ScBiAg2S4 (space group Pmn21), at 300 K / ML-r²SCAN+rVV10 / κ_lat without phonon-isotope scattering 0.6 W/m-K
Ta (110) (Im-3m) contact to Ag3PS4 (010) (Pmn21) / ML-r²SCAN+rVV10 with HSE06 band edges (remark: this method failed a lab check) / ΦBn 1.4 eV
MgPBO4 (space group Pnma), at 300 K / ML-r2SCAN / κ_lat without phonon-isotope scattering 11 W/m-K
a-Ta2O5–Al2O3–ZrO2 (62.7 mol% Ta2O5, 19.1 mol% Al2O3, 18.2 mol% ZrO2) / ML-r²SCAN+rVV10 (remark: a learned potential made the glass) / Young's modulus E 99 GPa